These calculated values have been blurred a little, so none is exact.

The approximate hybrid DFT (HSE06) functional places the association energy (positive means attraction) for neutral defects for a P_Si-v_Si pair in Si (silicon) at about 1.71 eV.
Note that the approximate hybrid DFT (HSE06) association energy (positive means attraction) for neutral defects for a C_Si-v_Si pair in Si (silicon) is 0.17 eV.
Within approximate hybrid DFT (HSE06), the association energy (positive means attraction) for neutral defects for a C_O-H_i pair in β-gallium oxide (C2/m, No. 12) comes to 1.96 eV.
With exchange and correlation described by approximate hybrid DFT (HSE06), the association energy (positive means attraction) for neutral defects for N on O's site next to Ti on Hf's site in HfO2 (Pca21) is about 0.50 eV.
When a F_O-v_Zr pair in ordered Hf0.5Zr0.5O2 (Pc, No. 7, chemically ordered alloy) (remark: the host may rearrange around F_O–v_Zr(0); F_O–v_Zr can rearrange into a lower defect; v_Zr(0) can rearrange into a lower defect; the host may rearrange around v_Zr(0); v_Zr can rearrange into a lower defect) is treated with approximate hybrid DFT (HSE06), the association energy (positive means attraction) for neutral defects is 4.77 eV.
For a Ge_Si-H_i pair in α-quartz silica (P3_221, No. 154), the association energy (positive means attraction) for neutral defects at the approximate hybrid DFT (HSE06) level of theory is 0.53 eV.
For a P_N-Ga_i pair in GaN (gallium nitride), the approximate hybrid DFT (HSE06) association energy (positive means attraction) for neutral defects is 0.66 eV.
System: a Ti_Zr-v_Zr pair in monoclinic zirconia (remark: the host may rearrange around Ti_Zr–v_Zr(0); Ti_Zr–v_Zr can rearrange into a lower defect; the host may rearrange around v_Zr(0); v_Zr can rearrange into a lower defect); functional: approximate hybrid DFT (HSE06); association energy (positive means attraction) for neutral defects: 0.31 eV.
Property: association energy (positive means attraction) for neutral defects; system: an Ag_Zn-Na_Zn pair in ZnO (zinc oxide) (remark: a level of Na_Zn may be missing); approximate hybrid DFT (HSE06) value: about 0.82 eV.
[approximate hybrid DFT (HSE06)] The association energy (positive means attraction) for neutral defects for a La_Hf-Mg_Hf pair in ordered Hf0.5Zr0.5O2 (Pc, No. 7, chemically ordered alloy) (remark: the host may rearrange around Mg_Hf(0)) is about 1.10 eV.
Our approximate hybrid DFT (HSE06) estimate of the association energy (positive means attraction) for neutral defects for a B_Ge-v_Ge pair in zinc-blende Si0.5Ge0.5 (chemically ordered alloy) (remark: B_Ge–v_Ge(0) can rearrange into a lower defect; v_Ge(0) can rearrange into a lower defect) is about 0.21 eV.
Result for a C_As-Se_As pair in GaAs (gallium arsenide), approximate hybrid DFT (HSE06) level, association energy (positive means attraction) for neutral defects: 1.33 eV.
For a Ga_Si-Na_i pair in Si (silicon), the association energy (positive means attraction) for neutral defects expected from approximate hybrid DFT (HSE06) is about 1.6 eV.
The table lists the approximate hybrid DFT (HSE06) association energy (positive means attraction) for neutral defects for an Y_Hf-H_i pair in ordered Hf0.5Zr0.5O2 (Pc, No. 7, chemically ordered alloy) as about 4.90 eV.
